ML estimates for real and hypothetical materials (not simulated directly):

1. In0.25Ga0.75As/In0.125Ga0.875As on GaAs(001): ML-HSE06 + spin-orbit coupling (remark: this method failed a lab check) barrier height for holes going from In0.25Ga0.75As to In0.125Ga0.875As 0.05 eV
2. junction between In0.1875Al0.75Ga0.0625As and In0.125Al0.625Ga0.25P, coherently strained to (110)-oriented GaAs: ML-HSE06 + spin-orbit coupling (remark: this method failed a lab check) barrier height for holes going from In0.1875Al0.75Ga0.0625As to In0.125Al0.625Ga0.25P 0.41 eV
3. junction between In0.9375Ga0.0625As0.75P0.25 and GaAs, coherently strained to (001)-oriented InP: ML-HSE06 + spin-orbit coupling (remark: this method failed a lab check) barrier height for holes going from In0.9375Ga0.0625As0.75P0.25 to GaAs -0.15 eV
4. junction between Ga0.5625Al0.4375Sb and In0.8125Al0.125Ga0.0625As, coherently strained to (001)-oriented Al0.625Ga0.375As0.4375Sb0.5625: ML-HSE06 + spin-orbit coupling (remark: this method failed a lab check) barrier height for holes going from Al0.4375Ga0.5625Sb to In0.8125Al0.125Ga0.0625As 0.65 eV
5. junction between In0.9375Ga0.0625As0.0625P0.9375 and Ga0.125Al0.875As, coherently strained to (001)-oriented GaAs: ML-HSE06 + spin-orbit coupling (remark: this method failed a lab check) barrier height for holes going from In0.9375Ga0.0625As0.0625P0.9375 to Al0.875Ga0.125As 0.21 eV
6. InAs0.4375P0.5625/In0.3125Al0.6875As on GaSb(001): ML-HSE06 + spin-orbit coupling (remark: this method failed a lab check) barrier height for holes going from InAs0.4375P0.5625 to In0.3125Al0.6875As -0.03 eV
7. Al0.75Ga0.25Sb/InAs0.125P0.875 on GaAs(001): ML-HSE06 + spin-orbit coupling (remark: this method failed a lab check) barrier height for holes going from Al0.75Ga0.25Sb to InAs0.125P0.875 1.02 eV
8. In0.5Ga0.5Sb/InAs0.4375P0.5625 on In0.625Al0.375As(001): ML-HSE06 + spin-orbit coupling (remark: this method failed a lab check) barrier height for holes going from In0.5Ga0.5Sb to InAs0.4375P0.5625 1.16 eV
9. junction between Ga0.875In0.125Sb and In0.5Ga0.5As0.875P0.125, coherently strained to (001)-oriented In0.875Al0.125As: ML-HSE06 + spin-orbit coupling (remark: this method failed a lab check) barrier height for holes going from In0.125Ga0.875Sb to In0.5Ga0.5As0.875P0.125 0.62 eV
10. junction between Zn0.875Mg0.125O and Zn0.625Mg0.375O, coherently strained to (0001)-oriented In0.25Ga0.75N: ML-HSE06 + spin-orbit coupling (remark: this method failed a lab check) barrier height for holes going from Mg0.125Zn0.875O to Mg0.375Zn0.625O 0.21 eV
11. junction between GaSb and In0.5Al0.1875Ga0.3125As0.5625P0.4375, coherently strained to (110)-oriented AlAs0.1875Sb0.8125: ML-HSE06 + spin-orbit coupling (remark: this method failed a lab check) barrier height for holes going from GaSb to In0.5Al0.1875Ga0.3125As0.5625P0.4375 0.72 eV
12. junction between Zn0.25Mg0.75Se0.75Te0.25 and MgS0.3125Se0.1875Te0.5, coherently strained to (001)-oriented GaAs0.1875Sb0.8125: ML-HSE06 + spin-orbit coupling (remark: this method failed a lab check) barrier height for holes going from Zn0.25Mg0.75Se0.75Te0.25 to MgS0.3125Se0.1875Te0.5 -0.14 eV
13. junction between GaP0.4375As0.5625 and GaAs, coherently strained to (110)-oriented GaAs: ML-HSE06 + spin-orbit coupling (remark: this method failed a lab check) barrier height for holes going from GaAs0.5625P0.4375 to GaAs -0.14 eV
14. junction between In0.625Al0.375P0.375Sb0.625 and In0.4375Al0.4375Ga0.125Sb, coherently strained to (110)-oriented InAs: ML-HSE06 + spin-orbit coupling (remark: this method failed a lab check) barrier height for holes going from In0.625Al0.375P0.375Sb0.625 to In0.4375Al0.4375Ga0.125Sb -0.39 eV
15. junction between InP0.75As0.25 and In0.9375Ga0.0625As0.75P0.25, coherently strained to (001)-oriented In0.1875Al0.8125As: ML-HSE06 + spin-orbit coupling (remark: this method failed a lab check) barrier height for holes going from InAs0.25P0.75 to In0.9375Ga0.0625As0.75P0.25 -0.29 eV
16. junction between Cd0.625Zn0.375Se and Zn0.375Cd0.625S0.9375Se0.0625, coherently strained to (001)-oriented GaAs: ML-HSE06 + spin-orbit coupling (remark: this method failed a lab check) barrier height for holes going from Zn0.375Cd0.625Se to Zn0.375Cd0.625S0.9375Se0.0625 0.68 eV
17. junction between AlSb0.6875As0.3125 and Al0.8125In0.1875Sb, coherently strained to (001)-oriented Al0.8125Ga0.1875Sb: ML-HSE06 + spin-orbit coupling (remark: this method failed a lab check) barrier height for holes going from AlAs0.3125Sb0.6875 to In0.1875Al0.8125Sb -0.18 eV
18. junction between In0.3125Al0.6875As0.5P0.5 and Zn0.75Mg0.25S0.1875Se0.8125, coherently strained to (110)-oriented Ge: ML-HSE06 + spin-orbit coupling (remark: this method failed a lab check) barrier height for holes going from In0.3125Al0.6875As0.5P0.5 to Zn0.75Mg0.25S0.1875Se0.8125 0.82 eV
19. junction between Ga0.875Al0.125As and Al0.5625Ga0.4375As0.6875P0.3125, coherently strained to (001)-oriented GaP: ML-HSE06 + spin-orbit coupling (remark: this method failed a lab check) barrier height for holes going from Al0.125Ga0.875As to Al0.5625Ga0.4375As0.6875P0.3125 0.46 eV
20. junction between In0.5625Al0.0625Ga0.375As and In0.6875Al0.3125As0.25P0.75, coherently strained to (001)-oriented InP: ML-HSE06 + spin-orbit coupling (remark: this method failed a lab check) barrier height for holes going from In0.5625Al0.0625Ga0.375As to In0.6875Al0.3125As0.25P0.75 0.39 eV
21. junction between Al0.0625Ga0.9375As0.875P0.125 and Ga0.5625Al0.4375As, coherently strained to (001)-oriented GaAs: ML-HSE06 + spin-orbit coupling (remark: this method failed a lab check) barrier height for holes going from Al0.0625Ga0.9375As0.875P0.125 to Al0.4375Ga0.5625As 0.18 eV
22. junction between Si0.6875Ge0.1875Sn0.125 and CdTe0.375S0.625, coherently strained to (001)-oriented Zn0.625Cd0.375Se: ML-HSE06 + spin-orbit coupling (remark: this method failed a lab check) barrier height for holes going from Si0.6875Ge0.1875Sn0.125 to CdS0.625Te0.375 0.60 eV
23. In0.6875Ga0.3125As/In0.25Al0.75As on In0.1875Al0.25Ga0.5625As(110): ML-HSE06 + spin-orbit coupling (remark: this method failed a lab check) barrier height for holes going from In0.6875Ga0.3125As to In0.25Al0.75As 0.59 eV
24. junction between Ga0.4375In0.5625P and Al0.6875Ga0.3125As0.3125Sb0.6875, coherently strained to (001)-oriented InP: ML-HSE06 + spin-orbit coupling (remark: this method failed a lab check) barrier height for holes going from In0.5625Ga0.4375P to Al0.6875Ga0.3125As0.3125Sb0.6875 -0.60 eV